Learned estimates of DFT results for known or invented materials:

compound & symmetry & functional & predicted electronic band gap [eV] \\
\hline
mercury(I) nitrite & #14 & an ML model of an optimally tuned hybrid with spin-orbit coupling & 4.07 \\
K$_2$SnN$_2$ & #73 & ML-HSE06 & 2.22 \\
Ba$_6$Cu$_3$In$_3$SbSe$_{16}$ & #161 & ML-HSE06 & 0.04 \\
Hf2ScIn5Te4Au2Se8 & Cmcm & ML-HSE06 & 0.55 \\
C$_{13}$H$_{16}$O$_3$Si & #1 & ML-HSE06 & 4.65 \\
Lu2Co(SO4)2(SeO3)2 & P-1 & ML-HSE06 & 4.92 \\
CrTe$_{16}$Pd$_2$Pt$_2$Se$_6$ & #156 & ML-HSE06 & 0.00 \\
ScAgTe$_2$ & #129 & ML-HSE06 & 0.70 \\
Ga$_2$H$_6$N$_4$S & #15 & ML-HSE06 & 4.41 \\
TiPdIrAl & #216 & ML-HSE06 & 0.00 \\
LiZnGaSe$_3$ & #8 & ML-GW (G0W0@r2SCAN) & 2.91 \\
Fr$_3$Zr$_2$Al$_3$Si$_3$S$_{16}$ & #82 & ML-HSE06 & 3.10 \\
rubidium(I) oxide & #166 & ML-HSE06 & 2.34 \\
ScMgZr$_2$O & #123 & ML-HSE06 & 0.00 \\
TaNi$_2$Ge$_2$Se & #11 & ML-HSE06 & 0.00 \\
AgCrP$_2$O$_7$ & #14 & ML-HSE06 & 4.59 \\